orthorhombic Th$_2$SSe$_3$ (space group Pmn2$_1$, #31)
functional: ML-r2SCAN+rVV10
bulk modulus: 90 GPa

amorphous Se$_{64}$Ge$_{22}$As$_9$S$_5$
functional: ML-r2SCAN+rVV10
remark: a learned potential made the glass
formation energy: -0.14 eV/atom

amorphous Sb39Ta33S28
functional: ML-r2SCAN+rVV10
remark: a learned potential made the glass
density: 8.32 g/cm³

cubic MoSBr (space group F$\bar{4}$3m, #216)
functional: ML-HSE06
electronic permittivity: 7.14

amorphous In$_2$O$_3$–Nb$_2$O$_5$–Al$_2$O$_3$ (63 mol% In$_2$O$_3$, 20 mol% Nb$_2$O$_5$, 17 mol% Al$_2$O$_3$)
functional: ML-r2SCAN
remark: a learned potential made the glass
static dielectric constant: 16.9

TaNb2Al4V (space group P4/mmm)
functional: ML-r2SCAN
formation energy: -0.27 eV per atom

LaLu8TlIn6O24 (space group P-1)
functional: ML-r2SCAN+rVV10
mean electron effective mass: 0.44 electron masses

crystalline HfTaC$_2$/a-HfO$_2$ gate stack
functional: ML-r2SCAN
remark: a learned potential made the glass
unrelaxed work of separation: 2.04 J/m²